Estimates, from a fitted model

# ML-estimated band-gap energy [eV]; ML-estimated volume per atom V₀ [Å³]
Bi$_{0.8}$Y$_{0.2}$VO$_{4}$ (bismuth yttrium vanadium oxide): 2.7, 13.71
N5PtIn0.8Al3.2: 2.7, 11.24
Al2Mg3C6O18: 7.1, 10.07
Li2Sc4O7: 5.7, 11.11
YPd0.06Mn0.94O3: 1.3, 12.07
NiKCl$_{0.08}$Br$_{2.92}$ [Pnma, #62]: 2.6, 27.5
LiInAs$_{14}$ (lithium indium arsenide) [Imma, #74]: 1.0, 23.8
BaNiF$_{3.75}$H$_{0.25}$ [Cmc2$_{1}$, #36]: 4.9, 14.06
Cs$_{2}$PbP$_{2}$Se$_{6}$: 2.0, 32.3
Cd$_{0.9}$Zn$_{0.1}$PSe$_{3}$: 2.3, 24.8
AuBa$_{3}$S$_{4}$Cl: 2.2, 28.3
GaSb0.75As0.25: 0.66, 26.9
K0.92Na0.08BS2: 3.4, 24.0
Bi$_{2}$Co$_{4}$O$_{9}$ (bismuth cobalt oxide): 1.1, 11.91
Cd$_{4}$Sb$_{2}$Cl$_{3}$: 1.9, 27.5
In$_{0.96}$Ga$_{0.04}$As (indium gallium arsenide) [F$\bar{4}$3m, #216]: 0.45, 27.7